Neural-network predictions for materials that may not exist (not first-principles results):

When KPb2IO6 in P21/c is calculated with ML-r²SCAN, the optical dielectric constant is 4.21.
When SrB2S3O13 in Pnma is calculated with ML-HSE, the optical dielectric constant is 2.41.
When Na6BeCd3S7 in P-43m is calculated with ML-r2SCAN and r2SCAN+rVV10, the optical dielectric constant is 4.17.
We ran ML-HSE on ScSBr in Pmmn and found that its optical dielectric constant is 4.82.